A fitted model's guesses for materials that may not exist

ML-r2SCAN+rVV10 run on V(110)/WB(112) (remark: this method failed a lab check) finished: W_sep = 5.29 J/m2
ML-r2SCAN+rVV10 run on Ir(111)/TiAl-terminated Ti₃AlC(001) (remark: this method failed a lab check) finished: W_sep = 4.90 J/m2
ML-r2SCAN+rVV10 run on Ir(001)/N-terminated Ti₃AlN(001) (remark: this method failed a lab check) finished: W_sep = 5.07 J/m2
ML-r2SCAN+rVV10 run on Li(110)/WO₃(001) (remark: this method failed a lab check) finished: W_sep = 2.82 J/m2
ML-r2SCAN+rVV10 run on Ir(001) on BeAl2O4(100) (olivine structure) (remark: this method failed a lab check) finished: W_sep = 2.05 J/m2
ML-r2SCAN+rVV10 run on Ru(0001)/Al-terminated Ta₂AlC(0001) (remark: this method failed a lab check) finished: W_sep = 4.93 J/m2
ML-r2SCAN+rVV10 run on Pt₃Sn(111)/La₂SiO₅(−101) (remark: this method failed a lab check) finished: W_sep = 1.03 J/m2
ML-r2SCAN+rVV10 run on Tl(0001)/YB₆(111) (remark: this method failed a lab check) finished: W_sep = 0.83 J/m2